Compound, Space group, Method, Elastic constant (C12) [GPa]
CdMn2S4, Fd-3m, ML-r2SCAN, 75